A fitted model's guesses (not first-principles results)

| formula | symmetry | method | longitudinal sound speed [km/s] |
|---|---|---|---|
| Zr3TiZn8 | P3m1 | ML-r2SCAN | 5.37 |
| CsBiSb | C2/m | ML-r2SCAN+rVV10 | 2.16 |